Machine-learning estimates, not calculations

We ran ML-predicted r2SCAN+rVV10 on P4/nmm TaMoN(001) on I4/mmm Rb2HgO2(001) (remark: this method failed a lab check: work of separation) and found that its ideal work of separation (W_sep) is 0.34 J m-2.
When a BeO2H2(001) [P212121]/Tm2O2S(0001) [P-3m1] junction is calculated with ML-predicted r2SCAN+rVV10, the ideal work of separation (W_sep) is 0.9 J m-2.
When a ThSiO4(100) [I41/amd]/GaS(0001) [P63/mmc] junction is calculated with ML-predicted r2SCAN+rVV10, the ideal work of separation (W_sep) is 0.37 J m-2.
When a Ta2C(10-10) [P-3m1]/Co(10-11) [P63/mmc] junction is calculated with ML-predicted r2SCAN+rVV10, the ideal work of separation (W_sep) is 5.03 J m-2.
When an Er(0001) [P63/mmc]/CuGaS2(101) [I-42d] junction is calculated with ML-predicted r2SCAN+rVV10 (remark: this method failed a lab check: work of separation), the ideal work of separation (W_sep) is 2.82 J m-2.
We ran ML-predicted r2SCAN+rVV10 on a RhSi(100) [P213]/Hf2Si(211) [I4/mcm] junction and found that its ideal work of separation (W_sep) is 3.55 J m-2.
We ran ML-predicted r2SCAN+rVV10 on F-43m CdS(110) on R-3c GaF3(01-12) and found that its ideal work of separation (W_sep) is 0.4 J m-2.
When P4/mbm YB4(100) on R-3m Pt2Te3(0001) is calculated with ML-predicted r2SCAN+rVV10, the ideal work of separation (W_sep) is 1.42 J m-2.
When a Co2MnSi(110) [Fm-3m]/SrZrN2(10-14) [R-3m] junction is calculated with ML-predicted r2SCAN+rVV10 (remark: this method failed a lab check: work of separation), the ideal work of separation (W_sep) is 1.44 J m-2.
We ran ML-predicted r2SCAN+rVV10 on a Ta(100) [Im-3m]/Cu3Au(110) [Pm-3m] junction and found that its ideal work of separation (W_sep) is 3.98 J m-2.
When P4/nmm InBi(001) on Fm-3m CaO(100) is calculated with ML-predicted r2SCAN+rVV10 (remark: this method failed a lab check: work of separation), the ideal work of separation (W_sep) is 0.44 J m-2.
When an Ag(111) [Fm-3m]/Na(110) [Im-3m] junction is calculated with ML-predicted r2SCAN+rVV10, the ideal work of separation (W_sep) is 1.16 J m-2.
When a Rb2S(110) [Fm-3m]/CuBr(100) [F-43m] junction is calculated with ML-predicted r2SCAN+rVV10, the ideal work of separation (W_sep) is 0.67 J m-2.
We ran ML-predicted r2SCAN+rVV10 on P63/mcm Hf5Ge3(10-10) on P4/mmm CoPt(100) and found that its ideal work of separation (W_sep) is 4.74 J m-2.
When an AgBr(100) [Fm-3m]/Al4C3(0001) [R-3m] junction is calculated with ML-predicted r2SCAN+rVV10, the ideal work of separation (W_sep) is 0.62 J m-2.
When a ZnSiO3(100) [C2/c]/SrGeTeO6(0001) [P312] junction is calculated with ML-predicted r2SCAN+rVV10, the ideal work of separation (W_sep) is 1.94 J m-2.
We ran ML-predicted r2SCAN+rVV10 on Ca(001) on an orthorhombic perovskite-type SrHfO3(001) substrate (remark: this method failed a lab check: a work of adhesion's change between two substrates) and found that its separation work is 1.16 J m-2.
When a Sn(100) [I41/amd]/CuInSe2(101) [I-42d] junction is calculated with ML-predicted r2SCAN+rVV10 (remark: this method failed a lab check: work of separation), the ideal work of separation (W_sep) is 0.59 J m-2.
We ran ML-predicted r2SCAN+rVV10 on a V2AlC(10-10) [P63/mmc]/SrMg2As2(10-11) [P-3m1] junction (remark: this method failed a lab check: work of separation) and found that its ideal work of separation (W_sep) is 1.04 J m-2.
When a TaNi3(010) [Pmmn]/OsAl2(110) [I4/mmm] junction is calculated with ML-predicted r2SCAN+rVV10 (remark: this method failed a lab check: work of separation), the ideal work of separation (W_sep) is 4.43 J m-2.
When a NdTe(100) [Fm-3m]/Cs2HgO2(001) [I4/mmm] junction is calculated with ML-predicted r2SCAN+rVV10 (remark: this method failed a lab check: work of separation), the ideal work of separation (W_sep) is 0.52 J m-2.
When P-3m1 Ac2O3(0001) on P-6m2 InSe(0001) is calculated with ML-predicted r2SCAN+rVV10, the ideal work of separation (W_sep) is 0.83 J m-2.
We ran ML-predicted r2SCAN+rVV10 on a NbO(100) [Pm-3m]/Ca4Sb2O(001) [I4/mmm] junction (remark: this method failed a lab check: work of separation) and found that its ideal work of separation (W_sep) is 1.15 J m-2.
When a HfW2(110) [Fd-3m]/MgO(100) [Fm-3m] junction is calculated with ML-predicted r2SCAN+rVV10 (remark: this method failed a lab check: work of separation), the ideal work of separation (W_sep) is 1.52 J m-2.
We ran ML-predicted r2SCAN+rVV10 on C2/m Nb2Se(001) on I4/m Ta4N5(100) and found that its ideal work of separation (W_sep) is 1.7 J m-2.
When P-4m2 Si3Ge(112) [diamond structure (110)] on P21/m ZrSe3(001) is calculated with ML-predicted r2SCAN+rVV10, the ideal work of separation (W_sep) is 0.66 J m-2.
When a Ru7B3(11-20) [P63mc]/RbIO3(11-20) [R3m] junction is calculated with ML-predicted r2SCAN+rVV10 (remark: this method failed a lab check: work of separation), the ideal work of separation (W_sep) is 1.81 J m-2.
When a CdUO4(010) [Cmmm]/AlNbO4(001) [C2/m] junction is calculated with ML-predicted r2SCAN+rVV10, the ideal work of separation (W_sep) is 0.86 J m-2.
We ran ML-predicted r2SCAN+rVV10 on Fm-3m Li2S(111) on R-3m Ba3Nb2O8(0001) and found that its ideal work of separation (W_sep) is 0.67 J m-2.
We ran ML-predicted r2SCAN+rVV10 on a HoTl(110) [Pm-3m]/B6P(10-11) [R-3m] junction (remark: this method failed a lab check: work of separation) and found that its ideal work of separation (W_sep) is 2.95 J m-2.
We ran ML-predicted r2SCAN+rVV10 on a TiTc(100) [Pm-3m]/LaMg2(100) [Fd-3m] junction and found that its ideal work of separation (W_sep) is 3.37 J m-2.
When Pnma ZrPtGe(001) on P4/nmm LaSF(001) is calculated with ML-predicted r2SCAN+rVV10 (remark: this method failed a lab check: work of separation), the ideal work of separation (W_sep) is 1.31 J m-2.